These calculated values have been blurred a little, so none is exact

When Ge on Zr's site next to Ge on Zr's site in monoclinic ZrO2 is calculated with approximate HSE06, the pair binding energy (Ge_Zr(-2) + Ge_Zr(0) → Ge_Zr–Ge_Zr(-2)) is 0.6 eV. We ran approximate HSE06 on the Ca_Hf-Ta_Hf pair in monoclinic HfO2 (remark: the host may rearrange around Ca_Hf–Ta_Hf(+1); the host may rearrange around Ca_Hf(0)) and found that its pair binding energy for a Fermi level at the host's own trapped hole's level is 0.29 eV. We ran approximate HSE06 on N at an O site beside Al in place of one Sn atom in cassiterite (SnO2) (remark: N_O(+4) may not be converged; the host may rearrange around N_O(+4)) and found that its pair binding energy (Al_Sn(0) + N_O(+4) → Al_Sn–N_O(+4)) is 4 eV. When a vacancy on the Ge sublattice next to the P-on-Ge substitution in SiGe, ordered as zinc blende (the real alloy is random) is calculated with approximate HSE06 (remark: P_Ge–v_Ge(+1) can rearrange into a lower defect; P_Ge–v_Ge can rearrange into a lower defect; v_Ge(0) can rearrange into a lower defect), the binding energy (attraction positive) for P_Ge(+1) + v_Ge(0) → P_Ge–v_Ge(+1) is 0.21 eV. When Ca on Ga's site next to Mn on Ga's site in wurtzite GaN (space group P63mc) is calculated with approximate HSE06, the binding energy (positive if they attract) (between neutral defects) is 1.02 eV. We ran approximate HSE06 on the nearest-neighbour pair of an extra C atom between lattice sites and substitutional Ge on the Si site in silicon and found that its charge-neutral pair binding energy is -0.04 eV. When the first-neighbour pair formed by the Si-on-Ga substitution and Ti on the Ga sublattice in β-Ga2O3 is calculated with approximate HSE06, the binding energy at E_F = the host's own trapped hole's level is 0.02 eV. When a complex of F at a site normally held by O and the O monovacancy at nearest-neighbour separation in rutile TiO2 is calculated with approximate HSE06 (remark: sensitive to the host's soft mode), the binding energy (positive if they attract) (between neutral defects) is -0.14 eV. We ran approximate HSE06 on an O interstitial beside an O atom at an interstitial site in HfZrO4 (space group Pc) (an ordered alloy) (remark: O_i–O_i(-4) may not be converged) and found that its pair binding energy for a Fermi level at mid-gap is 0.75 eV. We ran approximate HSE06 on the Al_La-N_O complex in A-La2O3 and found that its binding energy of the pair in charge state -1 is -0.04 eV. When the O-on-S substitution immediately neighbouring N occupying one S site in 2H-MoS2 (space group P63/mmc) is calculated with approximate HSE06, the binding energy at E_F = mid-gap is 0.05 eV. When Si occupying one Ge site adjacent to an empty O lattice site in tetragonal GeO2 is calculated with approximate HSE06, the binding energy (positive if they attract) (Fermi level at the valence band's top) is 0.39 eV. We ran approximate HSE06 on a single H interstitial and S occupying one N site on neighbouring sites in c-BN (remark: S_N–H_i(+2) is lower with its parts further apart) and found that its fixed-charge binding energy (q = +2) is -1.03 eV. When the Cl_C-V_C complex in 4H-SiC is calculated with approximate HSE06, the binding energy of the +2 complex is 2.35 eV. When Ag on Zn's site next to a vacancy of Zn in zincite (ZnO) is calculated with approximate HSE06, the binding energy (positive if they attract) (Ag_Zn(0) + v_Zn(+1) → Ag_Zn–v_Zn(+1)) is 0.35 eV. We ran approximate HSE06 on Hf on In's site next to N on O's site in bixbyite In2O3 (remark: Hf_In–N_O(+3) has rearranged away from the named sites) and found that its binding energy (positive if they attract) (Hf_In(+1) + N_O(+2) → Hf_In–N_O(+3)) is -0.62 eV. When the first-neighbour pair formed by a single N atom replacing O and a single N atom replacing O in α-quartz SiO2 is calculated with approximate HSE06, the reaction energy gain for N_O(-1) + N_O(-1) → N_O–N_O(-2) is -0.42 eV.